Estimates, from a fitted model

Columns: ML-estimated band gap [electronvolts]; ML-estimated thermal conductivity k [W m⁻¹ K⁻¹]; ML-estimated elastic modulus [gigapascals]; ML-estimated highest phonon frequency ω_max [wavenumbers]
CdSi0.95Sn0.05P2, 2.2 10 104 495
GaSbSe0.15, 0.68 7.2 77 240
CsGd0.85Yb0.15S2, 3.2 1.2 59 283
Ba4Er6Te13, 1.6 1.0 53 159
SrPtSO6 (P-31c), 2.8 3.9 106 952
NaMgBi5O9 (P21/c, #14), 2.8 1.1 80 657
Zr0.99Hf0.01I3, 0.72 1.5 23.9 218
Sr2BaV2O8, 3.7 1.9 94 898
Ca0.2Ba2.8CrN3H0.22, 0.61 1.4 59 1062
SrGa2Se2S2, 3.3 1.5 57 379
Sb2S0.7Se2.3, 1.2 0.9 35.8 274
Al0.9In0.1As0.134Sb0.866, 1.5 7.1 74 353
AgRh0.06In0.94Cr4S8, 1.3 2.5 85 404
Ba2TeCl2O3, 4.3 1.3 45.0 672
KSmSnSe4, 1.9 0.9 31.3 243
W7(NbO4)6, 0.8 3.8 266 768
Ba3Sb2S6.4O0.6, 2.2 0.75 42.3 530
CrSnTe3, 0.20 1.2 41.0 249
RbFePSe3, 1.3 1.3 24.3 425
Ir(IO3)3, 2.2 2.1 55 867
AsS0.2O0.8, 2.9 2.0 29.7 719
Li2Pt6S0.2O12.8, 1.6 7.0 153 766
Na2MnSiP6O19, 5.6 2.2 84 1319
NaTa3(BiO3)4, 3.4 1.2 130 833